Ti(Be) alloy at 700 K by ML-DFT (r2SCAN) -> free energy of segregation to grain boundaries -0.38 eV
rhombohedral Ra2LaBiO6(10-10) surface in R-3, no. 148 by ML-DFT (r2SCAN) -> surface energy 0.98 J/m²
Ag(111) coating on CaTiO3(001) by ML-r2SCAN+rVV10 (remark: this method failed a lab check) -> work of separation 0.72 J/m²
PbTiO3/LaScO3 heterojunction on a (001) LSAT substrate by an ML model of a dielectric-dependent hybrid + SOC (remark: this method failed a lab check) -> hole barrier from the first layer into the second 1.11 eV
orthorhombic Ce2Pd5Mg5(001) surface in Pmmm, no. 47 by ML-RPBE -> adsorption energy of CH3 by RPBE 0.44 eV
trigonal ZrGeO3(0001) surface in P-31c, no. 163 by ML-DFT (r2SCAN) -> ionization potential 5.97 eV
InGa3Sn4Bi4S24 in P-1 by ML-DFT (r2SCAN) (remark: without LO-TO splitting) -> top optical phonon 424 cm⁻¹
triclinic Sn5As5O17F3 in P1, no. 1 by ML-HSE06+D3 -> energy of formation -1.52 eV per atom
orthorhombic KTiF4(013) surface in Pnma, no. 62 by ML-r2SCAN+U -> surface energy 0.44 J/m²
H3Au in Immm by ML-DFT (r2SCAN) -> shear modulus 8.8 GPa
tetragonal Ni6SnAs(221) surface in P4/mmm, no. 123 by ML-DFT (r2SCAN) -> work function 4.60 eV
Bi(0001) coating on La2SiO5(100) by ML-r2SCAN+rVV10 (remark: this method failed a lab check) -> work of separation 0.40 J/m²
Cu(001) on Nb-ended Nb2AlC(0001) (211 MAX structure) by ML-r2SCAN+rVV10 (remark: this method failed a lab check) -> work of separation 4.33 J/m²
orthorhombic Sr2SiO4 in Fddd, no. 70, interstitial O (O_i), at the allowed chemical potentials that minimize its formation energy by ML-r2SCAN with HSE06 band edges (remark: further charges may be stable) -> formation energy with Fermi level in mid gap 2.08 eV
Ta19.6Y12.5O67.8 glass by ML-DFT (r2SCAN) (remark: a learned potential made the glass) -> formation energy -3.17 eV/atom
NiMgCu glass (atomic ratio Ni:Mg:Cu = 61:25:14) by ML-DFT (r2SCAN) (remark: a learned potential made the glass) -> density 6.74 g/cm³